These calculated values have been blurred a little, so none is exact

approximate HSE06 run on 4H-SiC, one S atom in place of a host C atom immediately neighbouring O at an interstitial site finished: binding energy at E_F = the conduction band's bottom = 1.09 eV